Surrogate-model predictions

formula; functional; remark; work of separation (WoS) [J m⁻²]
P63/mcm Nb5N6(10-10)/Pm-3m Cu3Au(100) interface; ML-estimated r2SCAN+rVV10; -; 3.45
P6/mmm SrPd5(10-10)/I-42d MgGeAs2(110) interface; ML-estimated r2SCAN+rVV10; this method failed a lab check: work of separation; 2.92